{"compound": "monoclinic zirconium triselenide", "space_group": "P2₁/m, #11", "system": "niobium incorporated on the selenium sublattice, at the chemical potential limit most favorable to the defect", "method": "ML-r²SCAN+rVV10 with HSE06 band edges", "remark": "further charges may be stable", "formation energy with Fermi level at valence band top (charge 0) [eV]": 2.9}
{"compound": "orthorhombic VCu₂CsS₄", "space_group": "Ama2, #40", "system": "cesium on the copper site, at the chemical potential limit most favorable to the defect", "method": "ML-r²SCAN with HSE06 band edges", "remark": "further charges may be stable", "formation energy with Fermi level at valence band top (charge 0) [eV]": 2.0}
{"compound": "cubic cadmium telluride", "space_group": "F4̄3m, #216", "system": "fluorine incorporated on the tellurium sublattice, at the chemical potential limit most favorable to the defect", "method": "ML-r²SCAN+rVV10 with HSE06 band edges", "remark": "further charges may be stable", "formation energy with Fermi level at valence band top (charge 0) [eV]": 2.0}
{"compound": "tetragonal GaLi₂BS₄", "space_group": "I4̄, #82", "system": "lithium vacancy, at the chemical potential limit most favorable to the defect", "method": "ML-r²SCAN with HSE06 band edges", "remark": "further charges may be stable", "formation energy with Fermi level at valence band top (charge 0) [eV]": 1.3}
{"compound": "tetragonal germanium diselenide", "space_group": "I4̄2d, #122", "system": "antimony incorporated on the selenium sublattice, at the chemical potential limit most favorable to the defect", "method": "ML-r²SCAN+rVV10 with HSE06 band edges", "remark": "further charges may be stable", "formation energy with Fermi level at valence band top (charge 0) [eV]": 1.2}
{"compound": "chalcopyrite AlGaN₂", "system": "carbon incorporated on the nitrogen sublattice, at the chemical potential limit most favorable to the defect", "method": "ML-r²SCAN with HSE06 band edges", "remark": "further charges may be stable", "formation energy with Fermi level at valence band top (charge 0) [eV]": 3.1}
{"compound": "monoclinic ReLi₅O₆", "space_group": "C2/m, #12", "system": "chlorine incorporated on the oxygen sublattice, at the chemical potential limit most favorable to the defect", "method": "ML-r²SCAN with HSE06 band edges", "remark": "further charges may be stable", "formation energy with Fermi level at valence band top (charge 0) [eV]": 1.7}
{"compound": "monoclinic KSb", "space_group": "P2₁/c, #14", "system": "tin incorporated on the antimony sublattice, at the chemical potential limit most favorable to the defect", "method": "ML-r²SCAN+rVV10 with HSE06 band edges", "remark": "further charges may be stable", "formation energy with Fermi level at valence band top (charge 0) [eV]": 0.5}
{"compound": "triclinic SnHfO₄", "space_group": "P1̄, #2", "system": "native oxygen interstitial, at the chemical potential limit most favorable to the defect", "method": "ML-r²SCAN with HSE06 band edges", "remark": "further charges may be stable", "formation energy with Fermi level at valence band top (charge 0) [eV]": 2.9}
{"compound": "triclinic Zr₃SnO₈", "space_group": "P1, #1", "system": "chlorine incorporated on the oxygen sublattice, at the chemical potential limit most favorable to the defect", "method": "ML-r²SCAN with HSE06 band edges", "remark": "further charges may be stable", "formation energy with Fermi level at valence band top (charge 0) [eV]": 3.8}
{"compound": "zinc-blende beryllium telluride", "system": "native tellurium interstitial, at the chemical potential limit most favorable to the defect", "method": "ML-r²SCAN with HSE06 band edges", "remark": "further charges may be stable", "formation energy with Fermi level at valence band top (charge 0) [eV]": 4.5}
{"compound": "rhombohedral tin(IV) sulfide", "space_group": "R3̄m, #166", "system": "chlorine incorporated on the sulfur sublattice, at the chemical potential limit most favorable to the defect", "method": "ML-r²SCAN+rVV10 with HSE06 band edges", "remark": "further charges may be stable", "formation energy with Fermi level at valence band top (charge 0) [eV]": 0.9}
{"compound": "orthorhombic ZnHg₂Se₃", "space_group": "Cmc2₁, #36", "system": "hydrogen interstitial, at the chemical potential limit most favorable to the defect", "method": "ML-r²SCAN with HSE06 band edges", "remark": "further charges may be stable", "formation energy with Fermi level at valence band top (charge 0) [eV]": 1.3}
{"compound": "orthorhombic Li₂Mg₂S₃O₁₂", "space_group": "Pbcn, #60", "system": "aluminum incorporated on the magnesium sublattice, at the chemical potential limit most favorable to the defect", "method": "ML-r²SCAN with HSE06 band edges", "remark": "further charges may be stable", "formation energy with Fermi level at valence band top (charge 0) [eV]": 3.2}
{"compound": "orthorhombic KNa₃O₂", "space_group": "Ibam, #72", "system": "nitrogen incorporated on the oxygen sublattice, at the chemical potential limit most favorable to the defect", "method": "ML-r²SCAN with HSE06 band edges", "remark": "further charges may be stable", "formation energy with Fermi level at valence band top (charge 0) [eV]": 2.0}
{"compound": "Ag2NaAsCs4", "space_group": "I-4", "system": "Ag vacancy, in the growth that favours it most", "method": "ML-r²SCAN+rVV10 with HSE06 band edges", "remark": "further charges may be stable", "formation energy with Fermi level at valence band top (charge 0) [eV]": 0.4}
{"compound": "palmierite-type barium orthophosphate", "system": "nitrogen incorporated on the oxygen sublattice, at the chemical potential limit most favorable to the defect", "method": "ML-r²SCAN with HSE06 band edges", "remark": "further charges may be stable", "formation energy with Fermi level at valence band top (charge 0) [eV]": 1.8}
{"compound": "AgZn3InS5", "space_group": "P1", "system": "Al on Zn's site, in the growth that favours it most", "method": "ML-r²SCAN with HSE06 band edges", "remark": "further charges may be stable", "formation energy with Fermi level at valence band top (charge 0) [eV]": 1.2}
{"compound": "monoclinic Ba₂CaB₂S₆", "space_group": "C2/m, #12", "system": "sulfur vacancy, at the chemical potential limit most favorable to the defect", "method": "ML-r²SCAN with HSE06 band edges", "remark": "further charges may be stable", "formation energy with Fermi level at valence band top (charge 0) [eV]": 2.9}
{"compound": "orthorhombic C2S", "space_group": "Pnma, #62", "system": "chlorine incorporated on the oxygen sublattice, at the chemical potential limit most favorable to the defect", "method": "ML-r²SCAN with HSE06 band edges", "remark": "further charges may be stable", "formation energy with Fermi level at valence band top (charge 0) [eV]": 3.1}
{"compound": "orthorhombic barium fluoride", "space_group": "Pnma, #62", "system": "silicon incorporated on the fluorine sublattice, at the chemical potential limit most favorable to the defect", "method": "ML-r²SCAN with HSE06 band edges", "remark": "further charges may be stable", "formation energy with Fermi level at valence band top (charge 0) [eV]": 3.1}
{"compound": "monoclinic YSrF₅", "space_group": "C2/c, #15", "system": "hafnium incorporated on the yttrium sublattice, at the chemical potential limit most favorable to the defect", "method": "ML-r²SCAN with HSE06 band edges", "remark": "further charges may be stable", "formation energy with Fermi level at valence band top (charge 0) [eV]": 1.2}
{"compound": "monoclinic AgGeSbO₅", "space_group": "C2/c, #15", "system": "vanadium incorporated on the antimony sublattice, at the chemical potential limit most favorable to the defect", "method": "ML-r²SCAN with HSE06 band edges", "remark": "further charges may be stable", "formation energy with Fermi level at valence band top (charge 0) [eV]": 1.2}
{"compound": "monoclinic calcium metaphosphate", "space_group": "Cc, #9", "system": "nitrogen incorporated on the oxygen sublattice, at the chemical potential limit most favorable to the defect", "method": "ML-r²SCAN with HSE06 band edges", "remark": "further charges may be stable", "formation energy with Fermi level at valence band top (charge 0) [eV]": 2.3}